PtSc4Si4 (space group C2/m) by ML-DFT (r2SCAN) -> T_lum (film thickness 10 nm) 26.9 %
Sr14Li21Mg2Ni7Sb29Pd3 (space group P-4m2) by ML-DFT (r2SCAN) -> T_lum (film thickness 10 nm) 58.5 %
AuPd7As2 (space group I4/mmm) by ML-DFT (r2SCAN) -> T_lum (film thickness 10 nm) 29.7 %
GaPtZn2 (space group P6_3/mmc) by ML-DFT (r2SCAN) -> T_lum (film thickness 10 nm) 25.1 %
RhNi4Nb (space group F-43m) by ML-DFT (r2SCAN) -> T_lum (film thickness 10 nm) 14.1 %
WPt12Ir3V8Ti15 (space group Amm2) by ML-DFT (r2SCAN) -> T_lum (film thickness 10 nm) 15.3 %
TiAu2Zn2 (space group Cmcm) by ML-DFT (r2SCAN) -> T_lum (film thickness 10 nm) 24.2 %
Ru3Au4 (space group Im-3m) by ML-DFT (r2SCAN) -> T_lum (film thickness 10 nm) 16.1 %
Sn2CuMg7Ge6 (space group P3) by ML-DFT (r2SCAN) -> T_lum (film thickness 10 nm) 17.4 %
Ti2Ba3 (space group P-3m1) by ML-DFT (r2SCAN) -> T_lum (film thickness 10 nm) 35.7 %
Ti4N2AsS (space group P-6m2) by ML-DFT (r2SCAN) -> T_lum (film thickness 10 nm) 25.2 %
Ni4As2Pd12RhAu3 (space group P2) by ML-DFT (r2SCAN) -> T_lum (film thickness 10 nm) 23.2 %
Ga4Au3PdLa2 (space group P-4m2) by ML-DFT (r2SCAN) -> T_lum (film thickness 10 nm) 31.4 %
La2Ag2CP2 (space group C2/m) by ML-DFT (r2SCAN) -> T_lum (film thickness 10 nm) 34.4 %
Bi6Sn3Ga6Ta (space group P4/mmm) by ML-DFT (r2SCAN) -> T_lum (film thickness 10 nm) 12.3 %
Ni5SnGeRh (space group Pbam) by ML-DFT (r2SCAN) -> T_lum (film thickness 10 nm) 24.9 %
SnGa3Ir4Sr2 (space group P1) by ML-DFT (r2SCAN) -> T_lum (film thickness 10 nm) 24.1 %
V3CuGeMo3Ru8 (space group P3m1) by ML-DFT (r2SCAN) -> T_lum (film thickness 10 nm) 8.66 %
Pt4PdCu24Tl3Sr8 (space group P6_3/mmc) by ML-DFT (r2SCAN) -> T_lum (film thickness 10 nm) 31.0 %
ZnRh2In2 (space group Pmmn) by ML-DFT (r2SCAN) -> T_lum (film thickness 10 nm) 35.6 %
Ga2CrCu6 (space group P-62m) by ML-DFT (r2SCAN) -> T_lum (film thickness 10 nm) 23.1 %
InGeSb (space group R-3) by ML-r²SCAN+rVV10 -> T_lum (film thickness 10 nm) 16.5 %
Sr2Mg4Zr16Si7Sn5 (space group Pm) by ML-DFT (r2SCAN) -> T_lum (film thickness 10 nm) 26.1 %
InPdSrGe2 (space group I4mm) by ML-DFT (r2SCAN) -> T_lum (film thickness 10 nm) 37.6 %
YPdFe4 (space group Immm) by ML-DFT (r2SCAN) -> T_lum (film thickness 10 nm) 22.5 %
Mn2Fr3O8 (space group R-3m) by ML-r²SCAN+U -> T_lum (film thickness 10 nm) 86.9 %
Sn2NiLa (space group P2_1/m) by ML-DFT (r2SCAN) -> T_lum (film thickness 10 nm) 28.5 %
Sn3PdRh2La3 (space group P-62m) by ML-DFT (r2SCAN) -> T_lum (film thickness 10 nm) 22.8 %
Ni4BaAs2 (space group R-3m) by ML-DFT (r2SCAN) -> T_lum (film thickness 10 nm) 38.6 %
MgAc5S6 (space group C2/m) by ML-DFT (r2SCAN) -> T_lum (film thickness 10 nm) 80.0 %
MoCoBa15As3P2 (space group C2/m) by ML-DFT (r2SCAN) -> T_lum (film thickness 10 nm) 51.3 %
Ru3Th (space group Pmma) by ML-DFT (r2SCAN) -> T_lum (film thickness 10 nm) 15.0 %